Estimated by a model fitted to DFT

{"formula": "film of tetragonal ZnP2(001) on cubic KCl(100)", "xc": "ML-predicted r2SCAN+rVV10", "ideal work of separation [J/m2]": 0.25}
{"formula": "film of CrB-type TaB(010) on tetragonal ScPO4(110)", "xc": "ML-predicted r2SCAN+rVV10", "remark": "this method failed a lab check: work of separation", "ideal work of separation [J/m2]": 1.86}
{"formula": "film of hexagonal BaAgP(0001) on trigonal BaMg2P2(0001)", "xc": "ML-predicted r2SCAN+rVV10", "ideal work of separation [J/m2]": 0.75}
{"formula": "film of cubic Fe4N(100) on fcc Au(100)", "xc": "ML-predicted r2SCAN+rVV10", "ideal work of separation [J/m2]": 3.97}
{"formula": "Ir(001) on Ta2Si(112) (CuAl2 structure)", "xc": "ML-predicted r2SCAN+rVV10", "remark": "this method has passed no lab check, and failed one on pairs that react", "ideal work of separation [J/m2]": 5.62}
{"formula": "film of tetragonal NbP(001) on C15 MgCu2(110)", "xc": "ML-predicted r2SCAN+rVV10", "ideal work of separation [J/m2]": 3.88}
{"formula": "film of orthorhombic LiC(101) on wurtzite-stannite Cu2MgSiSe4(010)", "xc": "ML-predicted r2SCAN+rVV10", "ideal work of separation [J/m2]": 0.34}
{"formula": "film of cubic PtSn2(110) on rhombohedral NaScO2(10-14)", "xc": "ML-predicted r2SCAN+rVV10", "remark": "this method failed a lab check: work of separation", "ideal work of separation [J/m2]": 0.53}
{"formula": "film of pyrochlore Bi2Ru2O7(100) on orthorhombic BaPd(010)", "xc": "ML-predicted r2SCAN+rVV10", "ideal work of separation [J/m2]": 2.25}
{"formula": "RuAl(110)/TiO2(100) (rutile type) stack", "xc": "ML-predicted r2SCAN+rVV10", "remark": "this method failed a lab check: a work of adhesion's change between two substrates", "ideal work of separation [J/m2]": 1.27}
{"formula": "film of α-MoB(001) on tetragonal CrO2(101)", "xc": "ML-predicted r2SCAN+rVV10", "ideal work of separation [J/m2]": 2.66}
{"formula": "Cd(0001)/trigonal boria-type B2O3(01−11) stack", "xc": "ML-predicted r2SCAN+rVV10", "remark": "this method failed a lab check: a work of adhesion's change between two substrates", "ideal work of separation [J/m2]": 0.25}
{"formula": "film of hexagonal WC(10-10) on orthorhombic Ag2BaSnSe4(010)", "xc": "ML-predicted r2SCAN+rVV10", "remark": "this method failed a lab check: work of separation", "ideal work of separation [J/m2]": 0.93}
{"formula": "CoAl(110)/B-type pentoxide-type Ta2O5(110) stack", "xc": "ML-predicted r2SCAN+rVV10", "remark": "this method failed a lab check: a work of adhesion's change between two substrates", "ideal work of separation [J/m2]": 1.34}
{"formula": "Pnma IrSi(101) on Fm-3m Pb(111)", "xc": "ML-predicted r2SCAN+rVV10", "ideal work of separation [J/m2]": 1.75}
{"formula": "film of monoclinic MgV2O6(10-1) on hexagonal MoTe2(0001)", "xc": "ML-predicted r2SCAN+rVV10", "ideal work of separation [J/m2]": 0.36}
{"formula": "film of orthorhombic YGe(010) on rhombohedral Sr2NI(0001)", "xc": "ML-predicted r2SCAN+rVV10", "remark": "this method failed a lab check: work of separation", "ideal work of separation [J/m2]": 0.43}
{"formula": "film of cubic CuI(111)B on antifluorite Na2Te(111)", "xc": "ML-predicted r2SCAN+rVV10", "ideal work of separation [J/m2]": 0.39}
{"formula": "Li(110) on BiOCl(001) (matlockite structure)", "xc": "ML-predicted r2SCAN+rVV10", "remark": "this method failed a lab check: a work of adhesion's change between two substrates", "ideal work of separation [J/m2]": 0.92}
{"formula": "film of hexagonal HfB2(11-20) on trigonal SrMg2N2(10-11)", "xc": "ML-predicted r2SCAN+rVV10", "remark": "this method failed a lab check: work of separation", "ideal work of separation [J/m2]": 2.04}
{"formula": "film of antifluorite Ir2P(100) on orthorhombic YF3(111)", "xc": "ML-predicted r2SCAN+rVV10", "remark": "this method failed a lab check: work of separation", "ideal work of separation [J/m2]": 0.66}
{"formula": "film of NaTl-type LiGa(111) on rhombohedral MoS2(0001)", "xc": "ML-predicted r2SCAN+rVV10", "remark": "this method failed a lab check: work of separation", "ideal work of separation [J/m2]": 0.52}
{"formula": "film of tetragonal SrHCl(001) on tetragonal Ba2ZrO4(001)", "xc": "ML-predicted r2SCAN+rVV10", "ideal work of separation [J/m2]": 0.48}
{"formula": "Pm-3m Sr3SnO(110) on R-3m RbHoSe2(10-14)", "xc": "ML-predicted r2SCAN+rVV10", "remark": "this method failed a lab check: work of separation", "ideal work of separation [J/m2]": 0.75}